Learned estimates of DFT results for known or invented materials.

With an ML model of the study of a defect (r2SCAN, against HSE06's band edges), we obtain for interstitial P in B4C in Cm (remark: further charges may be stable) a defect formation energy E_f (E_F at midgap, most favorable chemical potentials) of 8.06 eV. With ML-r2SCAN+rVV10 with HSE06 band edges, we obtain for As on the Se site in CdGaAsSe in R3m (in the growth regime where the defect forms most readily) (remark: further charges may be stable) an energy of defect formation with the Fermi level at the gap centre of 0.49 eV. With an ML model of the study of a defect (r2SCAN+rVV10, against HSE06's band edges), we obtain for the H interstitial in Pb3Se2S in P-4 (remark: further charges may be stable) a defect formation energy E_f (E_F at midgap, most favorable chemical potentials) of 1.26 eV. With ML-r2SCAN with HSE06 band edges, we obtain for Al on the Se site in Rb5AlSe4O16 in C2/c (in the growth regime where the defect forms most readily) (remark: further charges may be stable) an energy of defect formation with the Fermi level at the gap centre of 2.90 eV.